| formula | symmetry | functional | estimated band gap [eV] |
|---|---|---|---|
| TlGd(BO3)2 | R-3, #148 | ML-HSE06 hybrid DFT | 3.87 |
| SrHSeF | Pmn21 | ML-evGW0 | 5.30 |
| Zn30SnSe16S16 | Cm, #8 | ML-HSE06 hybrid DFT | 2.09 |
| KPbBiCl6 | P-31c, #163 | ML-G0W0 with spin-orbit coupling | 5.23 |